Estimated by a model fitted to DFT

| crystal | symmetry | system | functional | remark | result |
|---|---|---|---|---|---|
| cubic diamond (C) | - | complex of a C vacancy and an extra, interstitial F atom | surrogate HSE06 | shallow levels aren't counted | -1/-2 charge-state transition energy above the VBM 3.6 eV |
| tetragonal rutile SnO2 | - | Ta occupying one Sn site immediately neighbouring substitutional S on the O site | surrogate HSE06 | - | Fermi-level-dependent binding energy at the conduction band's bottom -0.14 eV |
| ZnTe | F-43m | La_Zn + V_Zn complex in charge state -1, zinc-blende | ML-estimated r2SCAN | - | activation energy for migration 1.65 eV |
| α-quartz SiO2 | - | Fe in place of one Si atom paired with a H interstitial | estimated HSE06 | shallow levels aren't counted | transition level above valence band (+1/0) 0.88 eV |
| rock-salt TaC | - | O(Ta) diffusing via V(Ta) | ML-predicted r2SCAN | - | migration enthalpy 5.21 eV |
| bixbyite Sc2O3 | - | 1NN complex of substitutional La on the Sc site with a single O interstitial | ML-predicted HSE06 | shallow levels aren't counted | ε(+1/0) − E_V 0.87 eV |
| bixbyite In2O3 | - | C atom at an interstitial site in charge state +2 | ML-estimated r2SCAN | - | migration enthalpy 1.58 eV |
| monoclinic ZrO2 | - | complex of one N atom in an interstitial position and a single Cl atom replacing O at nearest-neighbour separation | ML-HSE06 | shallow levels aren't counted | (+4/+3) level measured from the valence band maximum 1.12 eV |
| HfZrO4 | Pc | nearest-neighbor pair of W in place of one Hf atom and Cd replacing a Hf atom, an ordered alloy | surrogate HSE06 | shallow levels aren't counted | -2/-3 transition level relative to the CBM (downward) 0.6 eV |
| polar orthorhombic HfO2 | - | Ni on Hf's site next to a vacancy of O | surrogate HSE06 | shallow levels aren't counted | ε(-1/-2) − E_V 4.33 eV |
| wurtzite AlN | P63mc | Sc on Al's site next to interstitial Ni | surrogate HSE06 | - | binding energy (positive if they attract) (Sc_Al(0) + Ni_i(-1) → Sc_Al–Ni_i(-1)) 0.61 eV |
| β-Si3N4 | - | complex of oxygen replacing a nitrogen atom and a Fe_i interstitial | ML-estimated HSE06 | shallow levels aren't counted | -1/-2 level, VBM-referenced 4.78 eV |
| rhombohedral perovskite LaAlO3 | - | Fe_i defect and a single Li atom replacing La side by side | surrogate HSE06 | - | neutral complex dissociation energy 6.86 eV |
| germanium | - | F at an interstitial site as a nearest neighbour of a single Cl atom replacing Ge | surrogate HSE06 | shallow levels aren't counted | transition level above valence band (+2/0) 0.53 eV |
| 2H-MoS2 | - | complex of Li on the Mo site and the Mo vacancy | ML-predicted HSE06 | shallow levels aren't counted | 0/-1 thermodynamic level (from VBM) 0.16 eV |
| garnet Y3Al5O12 | - | -1 state of B interstitial | surrogate r2SCAN | - | migration barrier 1.26 eV |